According to ML-r2SCAN meta-GGA, Hf<sub>2</sub>Ir<sub>5</sub>Si<sub>3</sub> (No. 36) has a net moment of 0.00 μB/atom.

According to ML-r2SCAN meta-GGA, CsSm2NaSe4 (Cmcm) (remark: 4f moments left out) has a net moment of 0.00 μB/atom.